formula, space group, system, theory, remark, result
"interface of SiGe (Ge content 78.125%) with SiGe (Ge content 87.5%), strained to Si0.5Ge0.5 (001)", -, -, ML-HSE06+SOC, this method failed a lab check, hole barrier from the first layer into the second -0.10 eV
Mg4Ni2Sn5, P2/m, -, ML-r2SCAN meta-GGA, -, estimated band gap 0.00 eV
Nb4Nd3, C2/m, -, ML-r2SCAN meta-GGA, -, bulk modulus 69 GPa
W5Si3, P6_3/mcm, "W–Si antisite pair, charge: 0", ML-r2SCAN meta-GGA, -, energy to exchange two nearby atoms 2.13 eV
Ta2Co on GaN(000-1), -, -, ML-r2SCAN with HSE06 band edges, this method failed a lab check, electron barrier 0.81 eV
GaGe6SbAs8, P4/mmm, "Ga and Sb on each other's sites, charge: 0", ML-r2SCAN+rVV10, -, energy to exchange two nearby atoms 0.03 eV
Nb2Mn3Ir, R-3m, -, ML-r2SCAN meta-GGA, -, estimated band gap 0.00 eV
NbPt2 on an InAlAs2(001) substrate, -, -, ML-r2SCAN with HSE06 band edges, this method failed a lab check, electron barrier 0.61 eV
VNi2 on an AlSb(110) substrate, -, -, ML-r2SCAN meta-GGA, -, interface energy 0.65 J/m²
Co4AlP3, Pm, -, ML-r2SCAN meta-GGA, -, plasma frequency 2.70 eV
"interface of InAlN (In content 18.75%) with AlGaN (Al content 75%), strained to GaN (0001)", -, -, ML-HSE06+SOC, this method failed a lab check, hole barrier from the first layer into the second 0.10 eV
"crystalline MnNb on a-ZrO2, with 4.5 interfacial O atoms per nm²", -, -, ML-r2SCAN meta-GGA, a learned potential made the glass, unrelaxed work of separation 3.35 J/m²
CeZrAs2, R-3m, (01-12) surface, ML-r2SCAN meta-GGA, -, work function 3.51 eV
ordered MgSe0.2S0.8, Cmc2_1, carriers: holes, "ML-HSE06 with spin-orbit coupling where it matters, averaged at 300 K", -, mean hole mass in HSE06 1.83 mₑ
Y2Nb3Si3(111) slab, Amm2, -, ML-r2SCAN meta-GGA, -, surface energy 1.84 J/m²
MgF2(101)–Pd(001) interface, -, -, ML-r2SCAN+rVV10, this method failed a lab check, work of separation 0.63 J/m²
Ir5Ga2Si, Pbam, -, ML-r2SCAN meta-GGA, -, plasma frequency 2.81 eV
CuSe, Pm-3m, -, ML-r2SCAN+rVV10, -, formation energy -0.06 eV per atom
SrLaPt3, Cmcm, -, ML-r2SCAN meta-GGA, -, shear modulus 29.1 GPa
ScErTe3, P21/m, -, ML-r2SCAN meta-GGA, -, hole mass 0.40 m_e
LiNaTe, Pnma, "Na on Li's site, in the growth that favours it most", ML-r2SCAN+rVV10 with HSE06 band edges, further charges may be stable, formation energy with Fermi level in mid gap 0.14 eV
ordered Ga0.125Al0.875N, Cm, "Al–Ga antisite pair, charge: 0", ML-r2SCAN meta-GGA, -, energy to exchange two nearby atoms -0.18 eV
YGeF7, P2_1/c, -, ML-r2SCAN meta-GGA, without LO-TO splitting, highest zone-center phonon frequency 685 cm⁻¹
"Fd-3m Ge(100) on F-43m BP(110), fit 2", -, -, ML-r2SCAN+rVV10, this method failed a lab check, work of separation 1.72 J/m²
K2CdO2, Pbcn, "N_{O}, in the growth environment that most promotes this defect", ML-r2SCAN with HSE06 band edges, further charges may be stable, formation energy with Fermi level in mid gap 3.02 eV
TaN(100)/1L-antimonene contact, -, -, ML-r2SCAN+rVV10, -, unrelaxed work of separation 2.28 J/m²
La7Zr, Fm-3m, -, ML-r2SCAN meta-GGA, -, bulk modulus 27.0 GPa
ordered LaSc2.5In2.5N6, P-1, -, ML-r2SCAN meta-GGA, without LO-TO splitting, highest zone-center phonon frequency 663 cm⁻¹
Mn2ZnIn, Fm-3m, -, ML-r2SCAN meta-GGA, -, bulk modulus 83 GPa
AgPd5(10-10) slab, P6/mmm, -, an ML model of the study of adsorption in HSE06+D4 (starting from r2SCAN's structures), -, adsorption energy of H by HSE06+D4 -0.80 eV
KTlGeTe5, I4/mcm, -, ML-r2SCAN+rVV10, -, mean linear thermal expansion at 300 K 26.6 ppm/K
Sr2NiNbO6, I4/m, -, ML-r2SCAN+U, -, bulk modulus 156 GPa